Surrogate-model predictions

P$\bar{6}$2m SrP(10$\bar{1}$0) covered by P4/nmm NaMgAs(101) by estimated r²SCAN+rVV10 → ideal work of separation 0.9 J/m2
R$\bar{3}$m RbSmS$_2$(0001) covered by P4$_2$/mnm TaO$_2$(110) by estimated r²SCAN+rVV10 (remark: this method failed a lab check: work of separation) → ideal work of separation 0.3 J/m2
Pm$\bar{3}$m PrHg(110) covered by P$\bar{3}$m1 Ta$_2$C(01$\bar{1}$1) by estimated r²SCAN+rVV10 → ideal work of separation 2.3 J/m2
P6/mmm YB$_2$(10$\bar{1}$0) covered by Fm$\bar{3}$m InTe(111) by estimated r²SCAN+rVV10 → ideal work of separation 2.1 J/m2
I$\bar{4}$2d AgInTe$_2$(110) covered by P2$_1$3 FeSi(110) by estimated r²SCAN+rVV10 → ideal work of separation 1.7 J/m2
P6$_3$/mcm Ti$_5$Si$_3$(10$\bar{1}$1) covered by Pnma Pt$_2$Ge$_3$(100) by estimated r²SCAN+rVV10 → ideal work of separation 3.7 J/m2
P6$_3$/mmc K$_3$P(10$\bar{1}$0) covered by P$\bar{6}$m2 MoC(11$\bar{2}$0) by estimated r²SCAN+rVV10 (remark: this method failed a lab check: work of separation) → ideal work of separation 1.2 J/m2
P$\bar{3}$m1 La$_2$O$_2$S(0001) covered by P$\bar{3}$1m Ta$_2$N(11$\bar{2}$$\bar{1}$) by estimated r²SCAN+rVV10 (remark: this method failed a lab check: work of separation) → ideal work of separation 1.6 J/m2
I4/mmm Pt2Si(100) on I-42d CuInSe2(110) by estimated r²SCAN+rVV10 (remark: this method failed a lab check: work of separation) → ideal work of separation 1.4 J/m2
C2/m CoGe(110) on Fm-3m CaSe(100) by estimated r²SCAN+rVV10 (remark: this method failed a lab check: work of separation) → ideal work of separation 0.8 J/m2
NiAl(110) on Bi2O3(010) (bismite structure) by estimated r²SCAN+rVV10 (remark: this method failed a lab check: a work of adhesion's change between two substrates) → ideal work of separation 0.9 J/m2
Pm$\bar{3}$m SrZrO$_3$(100) covered by I4/mcm V$_5$Si$_3$(100) by estimated r²SCAN+rVV10 (remark: this method failed a lab check: work of separation) → ideal work of separation 2.4 J/m2
P4/mmm TaRu(110) on Fm-3m MgO(100) by estimated r²SCAN+rVV10 (remark: this method failed a lab check: work of separation) → ideal work of separation 1.2 J/m2
Pm-3m RuAl(100) on P63/mmc MoSe2(0001) by estimated r²SCAN+rVV10 (remark: this method failed a lab check: work of separation) → ideal work of separation 2 J/m2
R$\bar{3}$m CaCN$_2$(01$\bar{1}$2) covered by Cmcm HfSi$_2$(021) by estimated r²SCAN+rVV10 (remark: this method failed a lab check: work of separation) → ideal work of separation 0.7 J/m2
P3$_2$21 SiO$_2$(10$\bar{1}$1) covered by P4$_2$/mnm MgF$_2$(101) by estimated r²SCAN+rVV10 → ideal work of separation 1.8 J/m2
Ni(111) on Li2CO3(001) (zabuyelite structure) by estimated r²SCAN+rVV10 (remark: this method failed a lab check: a work of adhesion's change between two substrates) → ideal work of separation 0.5 J/m2
Fddd RuGa$_2$(001) covered by P6$_3$/mmc Sr(0001) by estimated r²SCAN+rVV10 (remark: this method failed a lab check: work of separation) → ideal work of separation 2.1 J/m2
P6$_3$/mmc Tm(0001) covered by Pm$\bar{3}$m TiRu(111) by estimated r²SCAN+rVV10 → ideal work of separation 4 J/m2
R$\bar{3}$m B$_6$O(10$\bar{1}$1) covered by Pnma Sr$_2$Sn(001) by estimated r²SCAN+rVV10 → ideal work of separation 2.1 J/m2
I4/mcm RbN3(101) on P-3m1 HfSe2(0001) by estimated r²SCAN+rVV10 → ideal work of separation 0.2 J/m2
Al(001) bonded to tugarinovite-type MoO$_2$(010) by estimated r²SCAN+rVV10 (remark: this method has passed no lab check, and failed one on pairs that react) → ideal work of separation 2.6 J/m2
P6/mmm YbSi$_2$(11$\bar{2}$0) covered by P4$_2$/mnm MoO$_2$(100) by estimated r²SCAN+rVV10 → ideal work of separation 1.2 J/m2
Pnma PtGe(001) covered by Fm$\bar{3}$m Ir(111) by estimated r²SCAN+rVV10 → ideal work of separation 3.1 J/m2